Surrogate-model predictions

ML-predicted r²SCAN+rVV10 run on P21/m ZrTe3(001) on P63/mcm Zr5Si3(10-10) finished: work per unit area to separate the interface into two free surfaces = 2.07 J m⁻²
ML-predicted r²SCAN+rVV10 run on Ta₂Si(101) (CuAl2 structure) covered by Ce(001) (remark: this method has passed no lab check, and failed one on pairs that react) finished: reversible work per unit area to separate the interface into two free surfaces = 3.13 J m⁻²
ML-predicted r²SCAN+rVV10 run on cubic Ca(111)/hexagonal WC(101̄1) junction finished: work per unit area to separate the interface into two free surfaces = 2.37 J m⁻²
ML-predicted r²SCAN+rVV10 run on cubic Cu₃NbS₄(110)/orthorhombic ZnSiN₂(010) junction finished: work per unit area to separate the interface into two free surfaces = 0.85 J m⁻²
ML-predicted r²SCAN+rVV10 run on cubic RbH(110)/hexagonal WSe₂(0001) junction finished: work per unit area to separate the interface into two free surfaces = 0.27 J m⁻²
ML-predicted r²SCAN+rVV10 run on Fd-3m Si(100) on Pbcn Rh2S3(100) finished: work per unit area to separate the interface into two free surfaces = 2.07 J m⁻²
ML-predicted r²SCAN+rVV10 run on hexagonal Nd(0001)/orthorhombic CsCuO(010) junction (remark: this method failed a lab check: work of separation) finished: work per unit area to separate the interface into two free surfaces = 0.4 J m⁻²
ML-predicted r²SCAN+rVV10 run on TeO₂(101) (paratellurite structure) covered by K(110) (remark: this method failed a lab check: a work of adhesion's change between two substrates) finished: reversible work per unit area to separate the interface into two free surfaces = 1.05 J m⁻²
ML-predicted r²SCAN+rVV10 run on Zr-terminated SrZrO₃(010) (orthorhombic perovskite structure) covered by Ir(111) (remark: this method failed a lab check: a work of adhesion's change between two substrates) finished: reversible work per unit area to separate the interface into two free surfaces = 1.59 J m⁻²
ML-predicted r²SCAN+rVV10 run on monoclinic TaAs₂(101̄)/tetragonal TaP(103) junction finished: work per unit area to separate the interface into two free surfaces = 1.17 J m⁻²
ML-predicted r²SCAN+rVV10 run on hexagonal Ru(101̄0)/tetragonal NbAs(001) junction finished: work per unit area to separate the interface into two free surfaces = 5.33 J m⁻²
ML-predicted r²SCAN+rVV10 run on tetragonal Y₂BiO₂(103)/tetragonal Hf₃Te₂(001) junction finished: work per unit area to separate the interface into two free surfaces = 0.43 J m⁻²
ML-predicted r²SCAN+rVV10 run on trigonal SrSb₂O₆(101̄1)/β-BaCu₄S₃(010) junction finished: work per unit area to separate the interface into two free surfaces = 0.88 J m⁻²
ML-predicted r²SCAN+rVV10 run on C2/m SrBi2O4(100) on I-42d CdSnAs2(110) finished: work per unit area to separate the interface into two free surfaces = 0.49 J m⁻²
ML-predicted r²SCAN+rVV10 run on tetragonal PdHg(101)/tetragonal Cr₅B₃(112) junction finished: work per unit area to separate the interface into two free surfaces = 3.05 J m⁻²
ML-predicted r²SCAN+rVV10 run on hexagonal Zr(0001)/trigonal CaMg₂As₂(0001) junction (remark: this method failed a lab check: work of separation) finished: work per unit area to separate the interface into two free surfaces = 1.5 J m⁻²
ML-predicted r²SCAN+rVV10 run on face-centered cubic Pd(100)/cubic CuCl(100) junction (remark: this method failed a lab check: work of separation) finished: work per unit area to separate the interface into two free surfaces = 1.63 J m⁻²
ML-predicted r²SCAN+rVV10 run on cubic CoO(100)/tetragonal FeGa₃(101) junction finished: work per unit area to separate the interface into two free surfaces = 1.02 J m⁻²
ML-predicted r²SCAN+rVV10 run on β-Co(111)/tetragonal CuAl₂(110) junction finished: work per unit area to separate the interface into two free surfaces = 3.71 J m⁻²
ML-predicted r²SCAN+rVV10 run on tetragonal MnAl(001)/tetragonal Ta₂B(101) junction finished: work per unit area to separate the interface into two free surfaces = 4.56 J m⁻²
ML-predicted r²SCAN+rVV10 run on cubic ThN(100)/B2 TbZn(111) junction finished: work per unit area to separate the interface into two free surfaces = 2.15 J m⁻²
ML-predicted r²SCAN+rVV10 run on orthorhombic LaOS(110)/orthorhombic GeS(100) junction finished: work per unit area to separate the interface into two free surfaces = 0.52 J m⁻²
ML-predicted r²SCAN+rVV10 run on rhombohedral NiS(112̄0)/tetragonal CuAl₂(101) junction finished: work per unit area to separate the interface into two free surfaces = 1.96 J m⁻²
ML-predicted r²SCAN+rVV10 run on monoclinic TaSe₃(001)/orthorhombic Ag₂GeS₃(100) junction (remark: this method failed a lab check: work of separation) finished: work per unit area to separate the interface into two free surfaces = 0.3 J m⁻²
ML-predicted r²SCAN+rVV10 run on cubic CoSi(100)/β-Zr₂N₂S(0001) junction (remark: this method failed a lab check: work of separation) finished: work per unit area to separate the interface into two free surfaces = 2.05 J m⁻²
ML-predicted r²SCAN+rVV10 run on Pm-3m CsPbCl3(110) on P21/m Bi2In4S9(100) finished: work per unit area to separate the interface into two free surfaces = 0.26 J m⁻²
ML-predicted r²SCAN+rVV10 run on cubic LuRh₂(110)/hexagonal Sr(0001) junction finished: work per unit area to separate the interface into two free surfaces = 2.57 J m⁻²
ML-predicted r²SCAN+rVV10 run on Imma BaAg2(011) on P63mc MoN(11-20) finished: work per unit area to separate the interface into two free surfaces = 1.68 J m⁻²
ML-predicted r²SCAN+rVV10 run on NaCl-type InTe(100)/monoclinic Ir₄Si₅(001) junction finished: work per unit area to separate the interface into two free surfaces = 1.33 J m⁻²
ML-predicted r²SCAN+rVV10 run on cubic PbSe(100)/cubic TbNiSb(110) junction finished: work per unit area to separate the interface into two free surfaces = 1.17 J m⁻²
ML-predicted r²SCAN+rVV10 run on orthorhombic SiS₂(010)/rhombohedral BiI₃(011̄2) junction finished: work per unit area to separate the interface into two free surfaces = 0.2 J m⁻²
ML-predicted r²SCAN+rVV10 run on P6/mmm HfB2(0001) on P42/mnm Ti2N(210) finished: work per unit area to separate the interface into two free surfaces = 6.59 J m⁻²